Learned estimates of DFT results for known or invented materials (not calculations)

1. thallium copper iodide (Tl₂CuI₃) (No. 58): ML-r2SCAN+SOC valence spin splitting 0.00 meV
2. MnC₂O₆ (No. 162): ML-r2SCAN+SOC valence spin splitting 0.00 meV
3. potassium telluride (K₅Te₃) (No. 87): ML-r2SCAN+SOC valence spin splitting 0.00 meV
4. strontium ruthenium hydride (Sr₂RuH₅) (No. 107): ML-r2SCAN+SOC valence spin splitting 7.74 meV